All values below are estimates from a machine-learned model of what the named method would give, not calculations or measurements. Some random noise has been added.

Entry for a defect pair in SiGe, ordered as zinc blende (the real alloy is random) with Pd at a site normally held by Ge next to Ni at an interstitial site: ML-HSE06 neutral-state binding energy = 1.5 eV.
Question: For the Ir(111)/K2NiF4-type Sr2TiO4(001) stack with O impurities at 8.0e14 cm⁻² between the layers (remark: this method failed a lab check: a work of adhesion's change between two substrates), what is the film-substrate work of separation (including relaxation, with the impurity remaining on the surface where it is more stable) in ML-r2SCAN+rVV10? Answer: about 1.0 J/m².
For the segregation energy of one N atom in place of a host Si atom at the junction of amorphous TaYO4 and Si(001) (remark: an idealized interface; a learned potential made the glass), ML-r2SCAN yields about -0.9 eV.
The ML-HSE06 value of the attachment energy (one extra neutral interstitial joining a neutral cluster, positive if bound) for the Zr_i defect held at a vacant site bordered by four Sn in substitutional positions in Si (Fd-3m) is about 1.4 eV.
ML-HSE06 puts the binding energy (separated minus paired, all defects neutral) for one Te atom in place of a host O atom and the Ti_i defect side by side in bixbyite Y2O3 at 0.78 eV.
ML-r2SCAN puts the work of adhesion (energy per area to part the interface into relaxed surfaces, leaving the impurity where the energy is lower) for a film of Sn(100) on rhombohedral trifluoride-type AlF3(01-12) with 13.5 atoms of P per square nanometre at the interface (remark: not checked against measurements) at 0.2 J/m².
For the relaxed separation work for Cu(111) on Ru-ended caesium chloride-type RuSi(111) with 5.9e14 atoms/cm² of Cl where the two meet (remark: not checked against measurements), the ML-r2SCAN value is about 0.4 J/m2.
The ML-r2SCAN functional places the energy of segregation (dopant at the optimal interface site minus dopant in the semiconductor) for an extra Mn atom between lattice sites at the interface of HfGe2 on Ge(001) (remark: an idealized interface) at -2.9 eV.
This section concerns an extra Ni atom between lattice sites next to an interstitial Zn atom in silicon, whose neutral-pair binding energy in ML-HSE06 is about 0.6 eV.
The pair binding strength (energy by which the neutral pair lies below its separate neutral constituents) that ML-HSE06 assigns to the first-neighbour pair formed by the F_Se substitutional defect and F substituting for Se in monolayer WSe2 is 1.6 eV.
This section concerns the Au interstitial next to a single Fe atom replacing Ge in SiGe, ordered as zinc blende (the real alloy is random) (remark: all defects neutral), whose binding energy in ML-HSE06 is 0.91 eV.
Entry for a single Cr interstitial where NiSi meets SiGe(110) (remark: an idealized interface): ML-r2SCAN minimum segregation energy (interface minus semiconductor interior, at the most favourable site) = -2.0 eV.
Property: solute segregation energy (energy with the dopant at its preferred interface site less that with it in the semiconductor); system: the C interstitial at the Si(001) face beneath a layer of Y2Au (remark: an idealized interface); ML-r2SCAN value: -2.9 eV.
As for the nearest-neighbour configuration of As at a site normally held by Ge and substitutional P on the Ge site in SiGe, ordered as zinc blende (the real alloy is random), the pair binding strength (energy by which the neutral pair lies below its separate neutral constituents) with ML-HSE06 comes out at about 0.79 eV.
The ML-HSE06 number for the pair stabilization energy (energy saved by combining two neutral defects into a neutral complex) of the 1NN complex of substitutional Te with Na at a site normally held by C in diamond is about 8.1 eV.
Result for In(101) deposited over a sheet density of 7.8e14 Mn atoms per cm² on NiSi2(110) (fluorite structure) (remark: not checked against measurements), ML-r2SCAN level, work of adhesion (energy per area to part the interface into relaxed surfaces, leaving the impurity where the energy is lower): 1.7 J/m².
